# Properties predicted by machine learning for possibly hypothetical materials

P63/mmc Ti2AlC(0001) on P3121 GeO2(10-10) was studied in ML-r2SCAN+rVV10 (remark: this method failed a lab check), where its work of separation equals 4.75 J/m².

Within ML-hybrid DFT (HSE06), a lithium atom occupying a cadmium lattice site (LiCd) in Cu₂CdSiTe₄ (space group I4̄2m) (remark: further charges may be stable) is found to have a transition level above valence band (0/-1) of 0.04 eV.

Within ML-DFT (r2SCAN), a neutral O vacancy in AlPO4 (space group P-1) (O-rich) is found to have a formation energy of 4.68 eV.

amorphous B86Si10Al4 oxide was studied in ML-r2SCAN+rVV10 (remark: a learned potential made the glass), where its formation energy equals -2.62 eV/atom.

R3̄m Sr₃P₂O₈ (0001) with an I4/mmm Bi₂O₂Se (101) overlayer was studied in ML-r2SCAN+rVV10 (remark: this method failed a lab check), where its work of separation equals 0.72 J/m².

Rh(001) on TaN(11−20) (ε-TaN structure) was studied in ML-r2SCAN+rVV10 (remark: this method failed a lab check), where its work of separation equals 3.38 J/m².

The (110) facet of Sc₂Si₂O₇ (scandium pyrosilicate) (space group Fd3̄m) (from the bulk band edges) was studied in ML-DFT (r2SCAN), where its ionization energy equals 6.79 eV.

thallium neodymium chloride (TlNdCl₄) (space group I4₁/a) was studied in ML-r2SCAN+rVV10, where its bulk modulus equals 34.6 GPa.

Within ML-r2SCAN with HSE06 band edges, a ZrOs₂/β-Ga₂O₃ (001) Schottky junction (remark: this method failed a lab check) is found to have an electron barrier of 0.05 eV.

a RhTe/ZnO (0001) Schottky junction was studied in ML-r2SCAN with HSE06 band edges (remark: this method failed a lab check), where its electron barrier equals -0.65 eV.

A germanium atom occupying a phosphorus lattice site (GeP) in Na₂YSn(PO₄)₃ (space group Cc) was studied in an ML model of the study of a defect (r2SCAN, against HSE06's band edges) (remark: further charges may be stable), where its defect's formation energy in mid-gap, under the growth that favours it equals 1.31 eV.

Within ML-DFT (r2SCAN), the (20-21) surface of Hf6AgBi2 (space group P-62m) is found to have a surface energy of 1.46 J/m².

Within ML-DFT (r2SCAN), ZnCd₃As₂N₆ (space group C222₁) is found to have an electronic permittivity by r2SCAN of 6.55.

vanadium manganese silicide (V₂Mn₃Si) (space group Cmmm) was studied in ML-DFT (r2SCAN), where its bulk modulus equals 108 GPa.

Within ML-hybrid DFT (HSE06), Rb8As2S (space group Immm) is found to have an estimated band gap of 0.86 eV.

Within ML-DFT (r2SCAN), yttrium arsenide (YAs₂) (space group Pnma) is found to have a formation energy of -1.13 eV per atom.